Output of a DFT surrogate (not first-principles results):

We ran ML-r2SCAN+rVV10 on amorphous AlHfLaOxNy (Al:Hf:La = 56:24:20, O:N = 58:42) (remark: a learned potential made the glass) and found that its ρ is 5.7 g/cc.